According to ML-r2SCAN+rVV10, bilayer Co2Se5 (remark: this method failed a lab check) has a work of separation of 0.62 J/m².
At the ML-PBEsol + spin-orbit coupling level, Si29S (I-4, #82) shows a resistivity at 300 K of 50 μΩ cm.
At the ML model of a dielectric-dependent hybrid + spin-orbit coupling level, LaAl0.5Lu0.5O3/KTaO3 on BaSnO3(001) (remark: this method failed a lab check) shows a hole barrier from the first layer into the second of 0.1 eV.
At the ML-DFT-r2SCAN level, Zr3WOs3 (R-3, #148) shows a predicted band gap of 0.0 eV.